Estimates, from a fitted model

Columns: ML-estimated energy gap [eV]; ML-estimated bulk modulus [gigapascals]; ML-estimated Young's modulus [GPa]; ML-estimated volume per atom [Å³]; ML-estimated hardness [GPa]
H1 Na1 O9 Si3 Sr2 = 6.75, 72, 97, 12.98, 5.6
Fe3 O22 Rb3 S8 = 3.21, 30.0, 44.8, 14.96, 3.03
Li<sub>0.02</sub>Na<sub>3.98</sub>B<sub>2</sub>O<sub>5</sub> = 5.41, 54, 68, 11.41, 3.07
Rb<sub>3.8</sub>Na<sub>0.2</sub>HgSe<sub>4</sub>HO<sub>0.5</sub> = 1.71, 17.4, 20.4, 31.2, 0.80
Mo<sub>0.82</sub>W<sub>0.18</sub>S<sub>0.6</sub>Se<sub>1.4</sub> (space group P-6m2) = 1.66, 52, 89, 19.47, 4.24
CuGa<sub>0.97</sub>In<sub>0.03</sub>S<sub>2</sub> = 2.41, 90, 95, 18.87, 4.28
Ag1 Al1 Te3 Zn1 = 2.04, 45.4, 51, 29.2, 1.78
Cr2 O28 Pb3 Re6 Zn1 = 2.53, 41.0, 55, 15.16, 3.60